Predictions of a model fitted to DFT for materials that may not exist (not calculations):

With ML-RPBE, we obtain for a (101) slab of SrPd2Al (Pnma) an adsorption energy of H by RPBE of -0.34 eV. With an ML model of the study of adsorption in HSE06 (starting from r²SCAN+rVV10's structures), we obtain for a (111) slab of TiNiRh2 (P4/mmm) an adsorption energy of NH3 by HSE06 of -1.07 eV.